Surrogate-model predictions

Crystal & Space group & System & Theory & Result \\
\hline
α-quartz SiO2 & P3221 & Sn on Si's site next to interstitial Be & ML-predicted HSE06 & pairing energy (isolated defects minus complex) for (Sn$_{Si}$–Be$_{i}$)′ from Sn$_{Si}$′ + Be$_{i}^{×}$ 1.17 eV \\
4H-SiC & P63mc & Ga on Si's site next to Sb on C's site & ML-predicted HSE06 & pairing energy (isolated defects minus complex) for E$_F$ at the VBM 1.16 eV \\
α-Al2O3 & R-3c & As on Al's site next to F on O's site & ML-HSE06 & pairing energy (isolated defects minus complex) for (As$_{Al}$–F$_{O}$)$^{••}$ from As$_{Al}^{•}$ + F$_{O}^{•}$ -0.15 eV \\
monoclinic HfO2 & P21/c & C on Hf's site next to interstitial Li & ML-estimated HSE06 & pairing energy (isolated defects minus complex) for E$_F$ at midgap 1.29 eV \\
diamond cubic Si & Fd-3m & Bi on Si's site next to interstitial Mn & ML-predicted HSE06 & pairing energy (isolated defects minus complex) for E$_F$ at midgap -0.16 eV \\
wurtzite GaN & - & pair made of a Nb-on-Ga substitution and a Na-on-Ga substitution & ML-HSE06 & pairing energy (isolated defects minus complex) for E$_F$ at the CBM 0.74 eV \\